Estimates from a network trained on simulations for possibly hypothetical materials (not calculations):

MnAu₃B₃ (Cmcm)
functional: ML-r²SCAN
estimated E_gap with SO coupling: 0.01 eV

AgAcCa₂AsBr₅ (P3̄m1)
functional: ML-HSE06
estimated E_gap with SO coupling: 2.29 eV

Pd₂TeSn (P4/mmm)
functional: ML-r²SCAN
estimated E_gap with SO coupling: 0.00 eV

Sc2Ga9Ni4B6Ru3 (I4/mmm)
functional: ML-r²SCAN
estimated E_gap with SO coupling: 0.00 eV

VNbTi₂O₈ (C2)
functional: ML-r2SCAN+U
estimated E_gap with SO coupling: 0.80 eV

Pt₈Ir₁₅Mn₉LaBa₃ (R3m)
functional: ML-r²SCAN
estimated E_gap with SO coupling: 0.00 eV

Cd₆HfCl₅F₁₅ (I4/m)
functional: ML-r2SCANh
estimated E_gap with SO coupling: 3.45 eV

Rb9TeSe2F21 (Cmc21)
functional: ML-HSE06
estimated E_gap with SO coupling: 3.81 eV

ScTl₂SbTe₄ (P2/m)
functional: ML-HSE06
estimated E_gap with SO coupling: 0.23 eV

Au₂CuPdCa₈ (P2/m)
functional: ML-r²SCAN
estimated E_gap with SO coupling: 0.00 eV

Yb5Cu2Bi2 (Cmce)
functional: ML-r2SCAN+rVV10
estimated E_gap with SO coupling: 0.00 eV

YCl₃ (yttrium chloride) (P6₃/mmc)
functional: ML-HSE06
estimated E_gap with SO coupling: 5.03 eV

CaAg₂GeO₄ (Pca2₁)
functional: ML-HSE06
estimated E_gap with SO coupling: 2.04 eV

C₂₀H₂₄At₂N₈O₆S₂ (P1̄)
functional: ML-HSE06
estimated E_gap with SO coupling: 2.83 eV

Pu₂CS (R3̄m)
functional: ML-r²SCAN
estimated E_gap with SO coupling: 0.00 eV

ZrMn2Pd7 (C2)
functional: ML-r²SCAN
estimated E_gap with SO coupling: 0.00 eV